Properties predicted by machine learning for materials that may not exist:

* MoTe$_2$ monolayer/Pd (111): ML-r2SCAN+rVV10 with HSE06 band edges (remark: this method failed a lab check) n-type SBH 0.87 eV
* α-In$_2$Se$_3$ monolayer (octahedral In down)/NiSi$_2$ (110): ML-r2SCAN+rVV10 with HSE06 band edges (remark: this method failed a lab check) n-type SBH -0.37 eV
* BiOCl monolayer/Mg (0001): ML-r2SCAN+rVV10 with HSE06 band edges (remark: this method failed a lab check) n-type SBH -0.46 eV
* monolayer HfS2 on Mo(110): ML-r2SCAN+rVV10 with HSE06 band edges (remark: this method failed a lab check) n-type SBH 0.41 eV
* BiOCl monolayer/Pt$_3$Sn (111): ML-r2SCAN+rVV10 with HSE06 band edges (remark: this method failed a lab check) n-type SBH 0.28 eV
* MoTe$_2$ monolayer/Re (0001): ML-r2SCAN+rVV10 with HSE06 band edges (remark: this method failed a lab check) n-type SBH 0.60 eV
* SnO monolayer/Pd (110): ML-r2SCAN+rVV10 with HSE06 band edges (remark: this method failed a lab check) n-type SBH 2.19 eV
* ZrSe$_2$ monolayer/Fe (110): ML-r2SCAN+rVV10 with HSE06 band edges (remark: this method failed a lab check) n-type SBH 0.31 eV
* PdSe$_2$ monolayer/HfN (100): ML-r2SCAN+rVV10 with HSE06 band edges (remark: this method failed a lab check) n-type SBH 1.00 eV
* PtTe$_2$ monolayer/ZrSiTe: ML-r2SCAN+rVV10 with HSE06 band edges (remark: this method failed a lab check) n-type SBH 0.95 eV
* monolayer GaS on Ru(10-10): ML-r2SCAN+rVV10 with HSE06 band edges (remark: this method failed a lab check) n-type SBH 0.90 eV
* PdS$_2$ monolayer/Cu (100): ML-r2SCAN+rVV10 with HSE06 band edges (remark: this method failed a lab check) n-type SBH 0.58 eV